{"formula": "amorphous Ta49Si30Mg21 oxide", "xc": "ML-DFT-r2SCAN", "remark": "a learned potential made the glass", "estimated band gap Eg including band-tail states [eV]": 3.82}
{"formula": "Si19.6Y18.1O54.2N8.1 glass", "xc": "ML-DFT-HSE06", "remark": "a learned potential made the glass", "estimated band gap Eg including band-tail states [eV]": 4.84}
{"formula": "Te-Ge-Ga glass (36 at.% Ge and 5 at.% Ga, balance Te)", "xc": "ML-r2SCAN+D3", "remark": "a learned potential made the glass", "estimated gap without tail states [eV]": 0.93}
{"formula": "Se-Ga-Ge-Te glass (24 at.% Ga, 19 at.% Ge and 10 at.% Te, balance Se)", "xc": "ML-r2SCAN+D3", "remark": "a learned potential made the glass", "estimated gap without tail states [eV]": 1.67}
{"formula": "Si34.4Mg3.4O42.3N19.9 glass", "xc": "ML-DFT-HSE06", "remark": "a learned potential made the glass", "estimated band gap Eg including band-tail states [eV]": 4.61}
{"formula": "As-Se-Ge-S glass (32 at.% Se, 21 at.% Ge and 12 at.% S, balance As)", "xc": "ML-r2SCAN+D3", "remark": "a learned potential made the glass", "estimated gap without tail states [eV]": 1.55}
{"formula": "amorphous As16Ge16Se51Te17", "xc": "ML-DFT-HSE06", "remark": "a learned potential made the glass", "estimated gap without tail states [eV]": 1.99}
{"formula": "Si28.6Ta7.2O42.4N21.8 glass", "xc": "ML-DFT-r2SCAN", "remark": "a learned potential made the glass", "estimated band gap Eg including band-tail states [eV]": 2.38}